Please note that all values here are machine-learned estimates of the indicated method's results, not actual calculations or measurements. Some random noise has been added.

Property: binding energy E$_{b}$ for neutral pair from neutral constituents (> 0 is attractive); system: a complex of the H interstitial and substitutional Ni in Si; estimated HSE06 value: 1.9 eV.
Q: What is the estimated HSE06 binding energy (positive if they attract) (between neutral defects) for a substitutional antimony dopant neighboring a substitutional nickel dopant in Si-I? A: about 1.6 eV.
Here the binding energy for neutral defects (positive means attraction) for the complex formed by Ge-site Li and Si-site Zr in zinc-blende Si0.5Ge0.5 (F-43m, #216, an ordered alloy) is given by estimated HSE06 as 3.05 eV.
Estimated HSE06 puts the pair binding energy (positive = bound) for neutral defects for Ca on Si's site next to interstitial Fe in diamond cubic Si (Fd-3m) at about 2.6 eV.
In estimated HSE06, the stepwise interstitial binding energy associated with an interstitial Li atom bound to a vacancy with one N on neighbouring lattice sites in Ge (remark: all defects neutral) is 2.14 eV.
This section concerns the S interstitial held at the vacancy-centred SbV cluster in diamond-cubic Ge (Fd-3m), whose neutral-interstitial binding energy in estimated HSE06 is about 2.87 eV.
Turning to Hf at an interstitial site neighboring substitutional Bi on the Ge site in zinc-blende SiGe (an ordered alloy), the estimated HSE06 binding energy (positive if they attract) (between neutral defects) amounts to 0.32 eV.
Within the estimated HSE06 approximation, the binding energy (positive if they attract) (between neutral defects) for a Sc-vacancy complex (Sc(Si)–V(Si)) in Si takes the value 3.3 eV.
Here the binding energy for neutral defects (isolated defects minus complex) for Ru on Si's site next to interstitial S in diamond cubic Si (Fd-3m) is given by estimated HSE06 as 1.36 eV.
In the estimated HSE06 description of the defect in α-germanium made by adding an interstitial H atom to the vacancy-dopant cluster Al2V (remark: all defects neutral), the stepwise interstitial binding energy is 2.3 eV.
If estimated HSE06 is used for a substitutional Bi impurity complexed with a substitutional Se impurity (BiGe–SeGe) in diamond-cubic germanium, the resulting association energy for neutral pair from neutral constituents (positive if bound) is about 0.6 eV.
The estimated HSE06 pair binding energy for neutral pair from neutral constituents (positive = bound) for a B_i-Cd_Ge pair in germanium (Ge) is 1.3 eV.
Entry for diamond cubic Si containing an extra W atom between lattice sites attached to the Se4V cluster (remark: all defects neutral): estimated HSE06 interstitial-to-cluster binding energy = 0.41 eV.
We consider the dopant-decorated vacancy Mg3V in α-germanium, for which the estimated HSE06 overall cluster binding energy (all species neutral, positive when more stable than the fully separated parts) is 3.15 eV.
